Estimates, from a fitted model

For each compound: ML-estimated band gap [electron volts]; ML-estimated melting point [K]
La1.95Pr0.05Co2S2O3: 1.5, 1756
Ba2As0.61Sb1.39S5: 1.8, 1142
LaIrO3: 1.2, 2020
Rb5Si3Sb5S16: 2.3, 855
Li2EuGe0.9Si0.1Se4: 2.2, 1174
Sr0.4La0.001Sn1.599O3: 2.9, 1564
Ti0.94Hf0.06Se2: 0.07, 1409
Ag0.4Li0.6PrSe2: 1.8, 1434
InSeCl: 2.7, 914
Ga7InP8: 2.2, 1501
boron selenide: 2.3, 762
La3CrF12: 4.9, 1426
SiPCo: 0.56, 1498
LaCrN3: 0.9, 1870
Cu1.1Zn1.9InS4: 2.0, 1502
La3AgPSe7 (P63): 2.0, 1449
La0.048Bi0.192Sb1.8S2.96: 1.5, 867
K5TaV4S12: 1.0, 1166
KGaSiS4: 3.9, 1074
AgHoI4: 3.1, 884
K2Na3Sb3O10: 3.6, 1327
Sr0.01Pb0.99O: 2.3, 1128
Mg0.5Cd0.5Zn3S4 (P63mc, No. 186): 3.4, 1644
scandium tellurate: 4.3, 2187
PtBiSCl2 (Cmcm, No. 63): 1.1, 846
Ni0.4Co0.6Cr2S4 (Fd-3m, No. 227): 0.63, 1459
BaBe2P2: 1.2, 1914
K6PPt3I21: 1.4, 646
LaGd3S6: 2.2, 1896
ZnSi0.98Sn0.02S3 (R-3, No. 148): 3.3, 1080
Mo0.69Ti0.31S0.42Se1.58: 0.77, 1362
P0.3As0.7OsS: 1.3, 1639